Crystal	Symmetry	Functional	Valence-band spin-splitting coefficient α [eV Å]
Cr2SrRb2O8	R-3m	ML-r2SCAN with spin–orbit coupling	0.0000
SrTlTeBr	R3m	ML-r2SCAN with spin–orbit coupling	0.4711
Ti4Ba2O9F2	P-4m2	ML-r2SCAN with spin–orbit coupling	0.0254
Re3S4Br	P21/c	ML-r2SCAN with spin–orbit coupling	0.0000
C7H11ClI2O2S	P-1	ML-r2SCAN with spin–orbit coupling	0.0000
Rb2CdBr4	Pbam	ML-r2SCAN with spin–orbit coupling	0.0000
La2HfO7Ge	P-1	ML-r2SCAN with spin–orbit coupling	0.0000
KNaH2	P4/mmm	ML-r2SCAN with spin–orbit coupling	0.0000
Na4OsN3	Cc	ML-r2SCAN with spin–orbit coupling	0.0798
BiCa3O3Br3	Pnma	ML-r2SCAN with spin–orbit coupling	0.0000
Rb3UO2F5	P42/mnm	ML-r2SCAN with spin–orbit coupling	0.0000
Rb6RuF12	R-3	ML-r2SCAN with spin–orbit coupling	0.0000
GeNO3	R-3c	ML-r2SCAN with spin–orbit coupling	0.0000
ZrOF2	Pca21	ML-r2SCAN with spin–orbit coupling	0.0532
SnTe2O6	P-62m	ML-r2SCAN with spin–orbit coupling	0.0308
PdMgO3	R-3	ML-r2SCAN with spin–orbit coupling	0.0000
NaW2SbO8	C2	ML-r2SCAN with spin–orbit coupling	0.0902
C14H16O4Se	C2/c	ML-r2SCAN with spin–orbit coupling	0.0000
C12H15BrN2O2Cr	P-1	ML-r2SCAN with spin–orbit coupling	0.0000
ScSr3P3	P21/c	ML-r2SCAN with spin–orbit coupling	0.0000
EuAsO2Cl	P21/m	ML-r2SCAN with spin–orbit coupling	0.0000
Sr2PI	R-3m	ML-r2SCAN with spin–orbit coupling	0.0000
Li4TiSiNi6O12	C2/m	ML-r2SCAN with spin–orbit coupling	0.0000
ZrNaKSi2O7	P-1	ML-r2SCAN with spin–orbit coupling	0.0000
VTiAgO5	C2/c	ML-r2SCAN with spin–orbit coupling	0.0000
KF	C2/m	ML-r2SCAN with spin–orbit coupling	0.0000
Ti4Ca3BaGe4O20	P-1	ML-r2SCAN with spin–orbit coupling	0.0000
N2H8MoSe4	Pnma	ML-r2SCAN with spin–orbit coupling	0.0000
ZrCs2Br4F2	I4/mmm	ML-r2SCAN with spin–orbit coupling	0.0000
NaYTeSe	Cc	ML-r2SCAN with spin–orbit coupling	0.1015
BaCaF4	P4/mmm	ML-r2SCAN with spin–orbit coupling	0.0000
Ce2O9As2	Cmce	ML-r2SCAN with spin–orbit coupling	0.0000